Estimates, from a fitted model

compound | ML-estimated melting temperature T_m [kelvin]
Ag2Ir3: 1698
Li2SiNiS4: 1254
Ho2Se17: 734
NaSeCO: 606
S16H18N4O4: 348
bismuth monosulfide (BiS) (No. 225): 957
BiICl8 (No. 76): 448
La2SrSiSe6 (No. 146): 1537
MnSn: 1144
WPt4Ga4O17: 1520
CoLuSb2 (No. 38): 1543
GaTlO2: 1217
BAg2: 1127
SnLu: 1777
SiPdMn: 1324
Co2TmLi12SCl17: 815
K10Te5I18Cl12: 759
Ho2Cs3Cl9 (No. 167): 1133
CoCsBr3: 807
LaSrRb3Br8: 963
IFe2: 1140
Ag4In3ZrYb2: 1140
Pb4Zr5: 1834